- Pd3Fe on amorphous SiO2: ML-r²SCAN (remark: a learned potential made the glass; this method failed a lab check) effective work function 4.65 eV